Estimates for ideal, clean interfaces

Ru<sub>7</sub>B<sub>3</sub>(0001)/CaCd<sub>2</sub>P<sub>2</sub>(0001) junction
functional: ML-predicted r2SCAN+rVV10
remark: this method failed a lab check: work of separation
work of separation: 2.86 J/m²

NiAl(110)/Cu<sub>3</sub>AsS<sub>4</sub>(010) junction
functional: ML-predicted r2SCAN+rVV10
remark: this method failed a lab check: work of separation
work of separation: 1.78 J/m²

Pb(001) on CdF2(111) (fluorite structure)
functional: ML-predicted r2SCAN+rVV10
remark: this method failed a lab check: a work of adhesion's change between two substrates
work of separation: 0.56 J/m²

I4/mmm TiGa3(101) on Pnma GdScO3(110)
functional: ML-predicted r2SCAN+rVV10
remark: this method failed a lab check: work of separation
work of separation: 1.45 J/m²

Sn(100) on a Sr<sub>2</sub>TiO<sub>4</sub>(001) (K2NiF4 structure) substrate
functional: ML-predicted r2SCAN+rVV10
remark: this method failed a lab check: a work of adhesion's change between two substrates
work of separation: 0.66 J/m²

R-3m Pt2Te3(0001) on Fd-3m HfW2(111)
functional: ML-predicted r2SCAN+rVV10
work of separation: 2.5 J/m²

Co<sub>2</sub>MnAl(110)/SrHg(100) junction
functional: ML-predicted r2SCAN+rVV10
work of separation: 2.18 J/m²

Ta<sub>2</sub>N(10-10)/SrCO<sub>3</sub>(101) junction
functional: ML-predicted r2SCAN+rVV10
remark: this method failed a lab check: work of separation
work of separation: 1.3 J/m²

HfC(100)/AlN(11-20) junction
functional: ML-predicted r2SCAN+rVV10
remark: this method failed a lab check: work of separation
work of separation: 1.31 J/m²

V<sub>3</sub>B<sub>4</sub>(110)/Ag<sub>2</sub>GeS<sub>3</sub>(110) junction
functional: ML-predicted r2SCAN+rVV10
remark: this method failed a lab check: work of separation
work of separation: 2.14 J/m²

Fm-3m InTe(111) on I4/mmm VNi3(112)
functional: ML-predicted r2SCAN+rVV10
work of separation: 2.16 J/m²

MoGe<sub>2</sub>(100)/CaSO<sub>4</sub>(001) junction
functional: ML-predicted r2SCAN+rVV10
remark: this method failed a lab check: work of separation
work of separation: 0.23 J/m²